ML-HSE06+SOC predicts that In0.8125Ga0.1875As/InAs0.0625P0.9375 on InP0.875Sb0.125(001) (remark: this method failed a lab check) has a conduction band lineup (second layer measured from the first layer) of 0.41 eV.